Machine-learning estimates, not calculations

Formula, Functional, Remark, Work of interfacial separation [J m-2]
film of TiSe(10-10) on Na4OI2(001), ML-predicted r2SCAN+rVV10, this method failed a lab check: work of separation, 0.18
film of Hf3Ge2(110) on YZn(110), ML-predicted r2SCAN+rVV10, -, 3.38
film of Rh(110) on NiF2(110), ML-predicted r2SCAN+rVV10, this method failed a lab check: work of separation, 0.93
film of CuAl(001) on InGaP2(001) [zincblende (100)], ML-predicted r2SCAN+rVV10, this method failed a lab check: work of separation, 1.72
film of Dy2O3(110) on ScTaO4(110), ML-predicted r2SCAN+rVV10, -, 2.74
film of Zn3P2(100) on Sr2Ta2O7(010), ML-predicted r2SCAN+rVV10, -, 0.85
film of Cu2ZnSnS4(100) on Sr3Ti2O7(001), ML-predicted r2SCAN+rVV10, -, 0.41
film of V2C(110) on CuSe2(010), ML-predicted r2SCAN+rVV10, -, 4.7
film of YB2(10-11) on TaNi3(001), ML-predicted r2SCAN+rVV10, -, 3.51
film of YSe(100) on ScPO4(110), ML-predicted r2SCAN+rVV10, this method failed a lab check: work of separation, 0.72
film of RuAs2(001) on BaMg2Sb2(0001), ML-predicted r2SCAN+rVV10, -, 1.37
film of MnIr(101) on Ta(110), ML-predicted r2SCAN+rVV10, -, 4.84
film of δ-NbN(100) on perovskite CaSnO3(100), ML-predicted r2SCAN+rVV10, this method failed a lab check: work of separation, 2.21
film of HfN(100) on BaSnF6(11-20), ML-predicted r2SCAN+rVV10, this method failed a lab check: work of separation, 2.81
film of Co2FeSi(100) on CuCl(110), ML-predicted r2SCAN+rVV10, this method failed a lab check: work of separation, 1.46
film of Ti3Al(0001) on MgAl2C2(0001), ML-predicted r2SCAN+rVV10, this method failed a lab check: work of separation, 2.34
film of Ta2C(01-11) on Al(110), ML-predicted r2SCAN+rVV10, -, 3.13
film of CrSi2(10-10) on SiS2(010), ML-predicted r2SCAN+rVV10, -, 1.04
film of YZn(111) on SrO(100), ML-predicted r2SCAN+rVV10, this method failed a lab check: work of separation, 1.1
Pm-3m ScPt3(111) on Cmc21 Mg2PN3(100), ML-predicted r2SCAN+rVV10, this method failed a lab check: work of separation, 1.61
film of Ta2Ni(110) on TiAl(101), ML-predicted r2SCAN+rVV10, -, 4.8
film of CoGa3(001) on NiO(100), ML-predicted r2SCAN+rVV10, this method failed a lab check: work of separation, 1.13
film of LaH2(111) on Ru(0001), ML-predicted r2SCAN+rVV10, -, 2.97
film of LaCd(111) on NbIr(100), ML-predicted r2SCAN+rVV10, -, 3.53
film of Y3Ge5(001) on Ag3PO4(110), ML-predicted r2SCAN+rVV10, this method failed a lab check: work of separation, 1.56
film of monoclinic MoO2(10-1) on CuInTe2(110), ML-predicted r2SCAN+rVV10, this method failed a lab check: work of separation, 0.5
film of NbO(110) on KBr(100), ML-predicted r2SCAN+rVV10, this method failed a lab check: work of separation, 0.44
Fm-3m Cu(100) on P21/c Pb2O3(10-1), ML-predicted r2SCAN+rVV10, this method failed a lab check: work of separation, 2.02
film of SmRh(100) on Nb5Ge3(110), ML-predicted r2SCAN+rVV10, -, 4.46
film of Zr3Si(100) on TiTc(110), ML-predicted r2SCAN+rVV10, -, 3.81
film of TiAl(101) on MoO3(100), ML-predicted r2SCAN+rVV10, this method failed a lab check: work of separation, 3.32
film of VIr3(100) on NaBr(100), ML-predicted r2SCAN+rVV10, this method failed a lab check: work of separation, 0.57